ML estimates for materials that may not exist (not calculations).

ML-HSE06 predicts that ordered Mg0.625Zn0.375Se2 in R-3 has a high-frequency dielectric constant of 7.0.

ML-HSE06 predicts that laurionite (PbOHCl) has a high-frequency dielectric constant of 4.1.

ML-r2SCAN predicts that Gd6Tb4Ba3Se24 in Pnma has a high-frequency dielectric constant of 10.

ML-HSE06 gives Al16Ni7ZnO32 in Cm a high-frequency dielectric constant of 3.2.

ML-HSE06 predicts that Al7YLa8O24 in R-3 has a high-frequency dielectric constant of 4.1.

ML-HSE06, on the structure from r2SCAN predicts that MoP2O7 in C2 has an ε∞ (HSE06) of 3.2.

ML-HSE06 predicts that PbSnTlRbF8 in P1 has a high-frequency dielectric constant of 2.6.

ML-r2SCAN predicts that TaOF3 in Cmcm has an electronic part of the relative permittivity at the r²SCAN level of 3.2.

ML-r2SCAN gives In2ZnS4 in P-42m a high-frequency dielectric constant of 5.6.

ML-r2SCAN predicts that Sn7Fr2As10 in C2/m has an electronic part of the relative permittivity at the r²SCAN level of 11.

ML-r2SCAN predicts that NaBrO3 in Pnma has an electronic part of the relative permittivity at the r²SCAN level of 2.7.

ML-r2SCAN gives Ge3Pb2Se4O18 in P-1 an electronic part of the relative permittivity at the r²SCAN level of 3.7.

ML-r2SCAN predicts that CsCuHfS3 in Pnma has a high-frequency dielectric constant of 6.1.

ML-PBEsol+U predicts that WNb5Ca4CsO20 in P-1 has a high-frequency dielectric constant of 4.0.

ML-r2SCAN0 predicts that PtCs2F6 in P-3m1 has a high-frequency dielectric constant of 2.3.

ML-HSE06, on the structure from r2SCAN+U predicts that BiNiO5V in P-1 has a high-frequency dielectric constant of 4.6.

ML-r2SCAN predicts that C7H7LaN2O8 in C2/c has a high-frequency dielectric constant of 2.8.

ML-r2SCAN gives MgCs2S3 in C2/m an electronic part of the relative permittivity at the r²SCAN level of 3.3.

ML-r2SCAN and r2SCAN+rVV10 predicts that C13H17NO4S in P2_1 has a high-frequency dielectric constant of 2.7.

ML-HSE06 predicts that K2CdCr4O14·2H2O in P-1 has a high-frequency dielectric constant of 2.9.

ML-r2SCAN predicts that Sm3AlO6 in Cmc21 has a high-frequency dielectric constant of 3.8.

ML-HSE06 predicts that Ca3NCl3 in P2_1/m has a high-frequency dielectric constant of 3.4.

ML-r2SCAN predicts that Ca3Sr3As4Se12 in Pc has an electronic part of the relative permittivity at the r²SCAN level of 7.1.

ML-r2SCAN gives ZrMg6O8 in Fm-3m a high-frequency dielectric constant of 3.2.